Compound; Functional; Remark; Work of separation [J/m²]
film of NiB(010) (Cmcm) on Y2O3(110) (Ia-3); ML-r2SCAN+rVV10; this method failed a lab check; 1.18